Machine-learning estimates for materials that may not exist:

We ran ML-r²SCAN+rVV10 on Cd(0001) on YF3(010) (β-YF3 structure) (remark: this method failed a lab check) and found that its work of adhesion (capped at twice the metal surface energy) is 0.290 J/m^2. When the HfSi(111)/Pt(111) interface is calculated with ML-r²SCAN+rVV10 (remark: this method failed a lab check), the work of adhesion (capped at twice the metal surface energy) is 4.24 J/m^2. When the baddeleyite-type ZrO2(111)/Cu3Au(111) interface is calculated with ML-r²SCAN+rVV10 (remark: this method failed a lab check), the work of adhesion (capped at twice the metal surface energy) is 0.87 J/m^2. We ran ML-r²SCAN+rVV10 on the Al-terminated AlB2(10−14)/Ag(001) interface (remark: this method failed a lab check) and found that its work of adhesion (capped at twice the metal surface energy) is 2.05 J/m^2. We ran ML-r²SCAN+rVV10 on the VB(111)/Ca(001) interface (remark: this method failed a lab check) and found that its work of adhesion (capped at twice the metal surface energy) is 1.11 J/m^2. We ran ML-r²SCAN+rVV10 on the MgO(110)/Y(0001) interface (remark: this method failed a lab check) and found that its work of adhesion (capped at twice the metal surface energy) is 2.17 J/m^2. When the GaN(11−20)/CuZn(110) interface is calculated with ML-r²SCAN+rVV10 (remark: this method failed a lab check), the work of adhesion (capped at twice the metal surface energy) is 1.62 J/m^2. We ran ML-r²SCAN+rVV10 on the Ta3N5(011)/Rh(111) interface (remark: this method failed a lab check) and found that its work of adhesion (capped at twice the metal surface energy) is 2.07 J/m^2.